Neural-network predictions (not simulated directly):

## Ag2Ga2GeO6 (C2/m, no. 12)
ML-DFT-r2SCAN results
shear modulus G: 38.7 GPa